Estimates, from a fitted model

# ML-estimated energy gap [eV]; ML-estimated Debye temperature [K]
Li2Ca2P2O7F2 = 8.07 546
BiOBr0.82I0.18 = 2.12 162
NaAsP2S6 = 2.54 216
CuGa5S8 = 2.57 323
Ag5AsCl2S4 (Amm2) = 2.11 162
ScCeS3 = 1.31 332
KNb6RhO17 = 2.55 432
MoSeBr3 = 1.33 138
Te13S24 = 1.79 175
CaGa2As2O7 = 4.30 332
Ba3Ta3Sb3WO9 = 0.86 287
Eu2GeS6 = 1.88 249
InSe0.2Te0.8 (P6_3/mmc) = 0.62 165
Ag2Te3Zr (C2/m) = 0.43 154
TlCl0.95Br0.05 (Pm-3m) = 3.30 137
V2Ba4Se6O21 = 2.89 277
Sr3YB3O9 = 6.29 446
Hg3Bi2(SeBr4)2 = 2.59 115
Cu3Dy6S10I = 2.09 258
Ru3IO4 = 0.68 340
CaP4O11 = 7.65 453
Rb3Bi1.03In0.97Br9 = 2.57 127
Ba2MnAg1.16Cu0.7S2O2 = 1.60 248
Gd0.8Lu2.2Ga5O12 (Ia-3d) = 4.93 494
Cs4HgSe4HO0.485S0.015 = 1.77 113
Cr2WO8 = 1.50 282
Ga0.91B0.09N = 3.48 647
Bi2TeI2O11 = 3.16 242
La3Cr(BrO2)3 = 2.29 282
Cs2Cd2ZnCl8 (C2/m) = 5.02 156
Ca4Nb2WO12 = 3.66 470
KSrF3 = 10.26 336